Surrogate-model predictions

[ML-DFT-HSE06] HfSiO₄ (#141), Ta–C defect pair (Ta_Si–Cᵢ) (remark: shallow levels aren't counted): (2−/3−) CTL above the VBM = 6.61 eV
[ML-DFT-HSE06] diamond cubic Si (#227), Ag–Cr defect pair (Ag_Si–Crᵢ) (remark: shallow levels aren't counted): (1+/0) CTL above the VBM = 0.41 eV
[ML-DFT-HSE06] HfO2 (Pca21), N on O's site next to a vacancy of O (remark: shallow levels aren't counted): (7+/5+) CTL above the VBM = 0.78 eV
[ML-DFT-HSE06] 2H-MoS2 (P63/mmc), F on S's site next to Re on Mo's site: E_b for (F_S–Re_Mo)[1−] from F_S[1−] + Re_Mo[0] (> 0 is attractive) = 0.37 eV
[ML-DFT-HSE06] alpha-Al₂O₃ (#167), Li–Sn defect pair (LiAl–SnAl): E_b for (Li_Al–Sn_Al)[1−] from Li_Al[2−] + Sn_Al[1+] (> 0 is attractive) = 1.2 eV
[estimated DFT-r2SCAN] zinc-blende GaAs, Ag diffusing interstitially, doubly positive: migration barrier = 0.38 eV
[ML-predicted DFT-HSE06] monoclinic Ga₂O₃, Be–F defect pair (Be_Ga–Fᵢ): E_b for neutral pair from neutral constituents (> 0 is attractive) = 0.99 eV
[ML-estimated DFT-HSE06] wurtzite ZnO, F–Zn defect pair (Fᵢ–Znᵢ): E_b for (Fᵢ–Znᵢ)[1+] from Fᵢ[1−] + Znᵢ[2+] (> 0 is attractive) = 1.45 eV
[estimated DFT-HSE06] rock-salt MgO, F–I defect pair (FO–IO): E_b for E_F at the VBM (> 0 is attractive) = -0.72 eV
[ML-DFT-HSE06] α-quartz SiO₂ (#154), Si–Fe defect pair (Si_O–Feᵢ): E_b for (Si_O–Feᵢ)[4+] from Si_O[2+] + Feᵢ[2+] (> 0 is attractive) = -1.1 eV
[ML-estimated DFT-HSE06] 3C-SiC, diffusion of the Co_Si-V_Si complex, net charge 0: migration barrier = 4.66 eV
[ML-DFT-r2SCAN] WSe2 (P63/mmc), Zr migration by the interstitial mechanism, bulk 2H, charge +2: migration barrier = 1.67 eV
[ML-estimated DFT-HSE06] α-SnO (#129), W–H defect pair (W_Sn–Hᵢ): E_b for E_F at the VBM (> 0 is attractive) = -0.36 eV
[ML-DFT-HSE06] w-AlN, Sr–C defect pair (Sr_Al–Cᵢ): E_b for (Sr_Al–Cᵢ)[1+] from Sr_Al[1−] + Cᵢ[2+] (> 0 is attractive) = 1.93 eV
[ML-DFT-HSE06] YF3 (Pnma), B migration by the interstitial mechanism, orthorhombic, charge +3: migration barrier = 1.27 eV
[surrogate DFT-HSE06] fluorite CaF₂, Cu–Y defect pair (CuCa–YCa): E_b for neutral pair from neutral constituents (> 0 is attractive) = 5.92 eV
[ML-estimated DFT-HSE06] zinc-blende GaP (F-43m), vacancy of Ga next to interstitial P: E_b for neutral pair from neutral constituents (> 0 is attractive) = 3.42 eV
[estimated DFT-HSE06] HfZrO4 (Pc), C on Zr's site next to Ge on Zr's site, an ordered alloy (remark: shallow levels aren't counted): (4−/6−) CTL below the CBM = 0.34 eV
[ML-predicted DFT-HSE06] wurtzite GaN (#186), C–Y defect pair (CGa–YGa): E_b for (C_Ga–Y_Ga)[1+] from C_Ga[1+] + Y_Ga[0] (> 0 is attractive) = 0.6 eV
[estimated DFT-HSE06] ceria (CeO2) (Fm-3m), Na on Ce's site next to interstitial Mn: E_b for (Na_Ce–Mnᵢ)[1+] from Na_Ce[3−] + Mnᵢ[4+] (> 0 is attractive) = 3.02 eV
[ML-estimated DFT-r2SCAN] anatase TiO₂, diffusion of the Te_O-V_O complex, doubly positive: migration barrier = 2.4 eV
[estimated DFT-HSE06] sinoite (Si₂N₂O), F–K defect pair (F_O–Kᵢ): E_b for (F_O–Kᵢ)[0] from F_O[1−] + Kᵢ[1+] (> 0 is attractive) = 1.53 eV
[ML-estimated DFT-HSE06] α-quartz GeO₂, Li–S defect pair (LiGe–SO): E_b for (Li_Ge–S_O)[2−] from Li_Ge[2−] + S_O[0] (> 0 is attractive) = 1.89 eV
[ML-estimated DFT-r2SCAN] ZnSe (F-43m), Fe migration by the interstitial mechanism, zinc-blende, charge +2: migration barrier = 0.56 eV
[surrogate DFT-HSE06] cubic BAs (#216), Na–Si defect pair (NaB–SiAs): E_b for E_F at the CBM (> 0 is attractive) = -1.12 eV
[surrogate DFT-HSE06] Si3N4 (P63/m), Cd migration by the interstitial mechanism, β-phase, charge 0: migration barrier = 0.08 eV
[ML-DFT-HSE06] bixbyite In₂O₃, Si–Li defect pair (Si_O–Liᵢ): E_b for (Si_O–Liᵢ)[6+] from Si_O[5+] + Liᵢ[1+] (> 0 is attractive) = -1.19 eV
[ML-DFT-r2SCAN] zinc-blende CdTe, diffusion of the Ge_Cd-V_Cd complex, doubly negative: migration barrier = 1.54 eV
[ML-predicted DFT-HSE06] cubic AlAs, Ca–vacancy defect pair (CaAl–VAl) (remark: shallow levels aren't counted): (2−/3−) CTL above the VBM = 1.44 eV
[ML-estimated DFT-r2SCAN] C54 TiSi₂, diffusion of the Be_Ti-V_Ti complex: migration barrier = 3.22 eV
[ML-predicted DFT-HSE06] alpha-Ge, N–Cr defect pair (N_Ge–Crᵢ) (remark: shallow levels aren't counted): (1+/0) CTL above the VBM = 0.37 eV
[ML-DFT-r2SCAN] zinc-blende InP, Cr diffusing interstitially, doubly positive: migration barrier = 0.96 eV